{"formula": "a-Sb35As13S39Se13", "xc": "ML-r2SCAN+rVV10", "remark": "a learned potential made the glass", "mass density ρ_m [g/cc]": 4.4}
{"formula": "WTe2 (001) (Pmn21)/CdS (10-10) (P63mc)", "xc": "ML-r2SCAN+rVV10", "remark": "this method failed a lab check", "work per unit area to separate the interface into two free surfaces [J/m^2]": 0.3}
{"formula": "Bi3As5O12", "sg": "C2/c, no. 15", "xc": "ML-DFT (r2SCAN)", "bulk modulus K [GPa]": 28}
{"formula": "In0.25Ga0.75As/GaAs0.625P0.375 on GaAs(110)", "xc": "ML-HSE06+SOC", "remark": "this method failed a lab check", "conduction band lineup (GaAs0.625P0.375 measured from In0.25Ga0.75As) [eV]": 0.3}
{"formula": "CaCuTi(PO4)3", "sg": "R3c, no. 161", "xc": "ML-hybrid DFT (HSE06)", "estimated band gap [eV]": 2.5}
{"formula": "Na2Te (110) (Fm-3m) deposited on SiO2 (100) (I-42d), fit 3", "xc": "ML-r2SCAN+rVV10 with HSE06 band edges", "valence band lineup (Na2Te measured from SiO2) [eV]": 4.0}
{"formula": "barium rhodium phosphide (BaRhP)", "sg": "P4/nmm, no. 129", "case": "(001) slab", "xc": "ML-DFT (r2SCAN)", "r²SCAN adsorption energy of H [eV]": -0.4}
{"formula": "strontium gallium oxide (SrGa2O4)", "sg": "I23, no. 197", "xc": "ML-DFT (r2SCAN)", "electron band mass [m_e]": 0.4}
{"formula": "NaOH", "sg": "Pbcm, no. 57", "xc": "ML-DFT (r2SCAN)", "static dielectric constant ε_0": 8}
{"formula": "K4Bi3SbO12", "sg": "R3", "xc": "ML-DFT (r2SCAN)", "electron band mass [m_e]": 0.6}
{"formula": "ordered Cs2.25Rb0.75TlAsP", "sg": "C2, no. 5", "xc": "ML-DFT (r2SCAN)", "bulk modulus K [GPa]": 13}
{"formula": "PuO2(SO4)", "sg": "P21/c", "case": "at 300 K", "xc": "ML-r2SCAN+U", "κ_L (isotopically pure) [W/(m·K)]": 1.7}
{"formula": "AlSb (001) covered by VSn2", "xc": "ML-DFT (r2SCAN)", "specific interface energy γ_i [J/m^2]": 0.8}
{"formula": "Os(0001) on LiCl(001) (rock salt structure)", "xc": "ML-r2SCAN+rVV10 with HSE06 band edges", "n-type barrier height [eV]": 4.3}
{"formula": "WTe2O7", "sg": "P-1", "xc": "ML-r2SCAN+rVV10", "G-modulus [GPa]": 31}
{"formula": "Ni in Ta at 550 K", "xc": "ML-DFT (r2SCAN)", "grain-boundary segregation free energy ΔG_seg [eV]": -1.3}